These notes report only estimates from a machine-learned model of what the named methods would give, not calculations or measurements. Some random noise has been added.

Here the interfacial dopant segregation energy for Rh2Sb (relaxed from COD 7222905) on silicon(110) with an extra Pd atom between lattice sites at the interface (remark: an idealized interface) is given by estimated r2SCAN meta-GGA as about -1.7 eV.
We consider an interstitial Au atom complexed with a substitutional Hf impurity at the Ge site in zinc-blende SiGe (ordered alloy), for which the estimated HSE06 hybrid DFT binding energy (positive if they attract) (between neutral defects) is 2.8 eV.
The pairing energy for neutral pair from neutral constituents (positive if bound) obtained with estimated HSE06 hybrid DFT for a pair made of a substitutional Cl impurity and a substitutional Cr impurity in diamond cubic Si is 2.2 eV.
For the molybdenum-sodium pair (Mo_Si–Na_i) in diamond cubic silicon (No. 227), the pairing energy (positive = bound) for neutral pair from neutral constituents expected from estimated HSE06 hybrid DFT is 1.5 eV.
Estimated r2SCAN meta-GGA puts the dopant segregation energy (positive if the dopant prefers the semiconductor interior to every interface site) for a single Al interstitial at the boundary between SiGe(110) and a film of pentavanadium trisilicide (remark: an idealized interface) at -2.8 eV.
We report the estimated r2SCAN meta-GGA film-substrate work of separation (including relaxation, with the impurity remaining on the surface where it is more stable) for indium(101) deposited over 1.30 ML of Mn on Al-terminated Ta2AlC(0001) (remark: not checked against measurements) as 2.45 J/m².
The estimated r²SCAN+rVV10 prediction for the film-substrate work of separation (including relaxation, with the impurity remaining on the surface where it is more stable) of palladium(111) on β-silicon nitride-structured silicon nitride (10-10) with 3.4e14 Al atoms per square centimetre trapped beneath the film (remark: this method failed its lab check) is about 3.8 J/m².
Property: dopant segregation energy; system: the nickel disilicide (fluorite type)/germanium(110) interface with Cl at an interstitial site (remark: an idealized interface); estimated r2SCAN meta-GGA value: -1.7 eV.
The estimated HSE06 hybrid DFT binding energy (positive if they attract) (between neutral defects) for a boron–chromium defect pair (B_i–Cr_Si) in zinc-blende SiC is about 2.4 eV.
